Estimates for ideal, clean interfaces

[estimated r2SCAN+rVV10] Na(110)/RhSi(001) (FeSi structure) (remark: this method has passed no lab check, and failed one on pairs that react): interfacial cleavage energy = 1.46 J m⁻²
[estimated r2SCAN+rVV10] monoclinic As₂S₃(010) covered by tetragonal Nb₃B₂(111) (remark: this method failed a lab check: work of separation): work of separation (WoS) = 3.13 J m⁻²